crystal & symmetry & system & functional & remark & result \\
\hline
LaMn$_2$RbTe$_2$O$_{12}$ & Pbcn & - & ML-r2SCAN+U & - & bulk modulus 100 GPa \\
Cs$_2$SrHf$_2$In$_2$SnCl$_{16}$ & P$\bar{1}$ & - & ML-r2SCAN+rVV10 & - & hole mass 4 m_e \\
YK intermetallic & P4/mmm & (110) surface & ML-DFT (r2SCAN) & - & surface energy 0.3 J/m² \\
Sr$_4$BiInO$_8$ (strontium bismuth indium oxide) & Cmmm & pair of Bi_In and In_Bi antisite defects, charge: 0 & ML-DFT (r2SCAN) & - & energy to exchange two nearby atoms 0.6 eV \\
chalcopyrite AgAlTe$_2$(110) with a monoclinic LaVO$_4$(010) overlayer & - & - & ML-r2SCAN+rVV10 with HSE06 band edges & - & valence offset (film less substrate) -3.7 eV \\
amorphous Ge30Te43Se27 & - & - & ML-hybrid DFT (HSE06) & a learned potential made the glass & estimated gap without tail states 1.5 eV \\
AgTa$_{0.25}$Nb$_{0.75}$O$_3$/SrSnO$_3$ heterojunction (substrate: BaSnO$_3$(001)) & - & - & an ML model of a dielectric-dependent hybrid + spin-orbit coupling & this method failed a lab check & electron barrier from the first layer into the second 0.4 eV \\
Be$_4$Bi$_2$O$_9$ (beryllium bismuth oxide) & P2$_1$/c & (201) surface & ML-DFT (r2SCAN) & - & ionization potential 6.8 eV \\